Estimates, from a fitted model

Specification: ML-estimated elastic constant C44 of TiNiRh, 99 GPa

The ML-estimated C44 associated with cubic Fe0.25Mn0.75 (Fm-3m) is 143 GPa.

At room temperature the ML-estimated C_44 of Fe2.925Ca0.081Mg0.069Al1.9Si2.4Ge0.6O12 is approximately 90 GPa.

Input parameters for Pb2Sn2Te5: ML-estimated elastic constant C44 = 14.1 GPa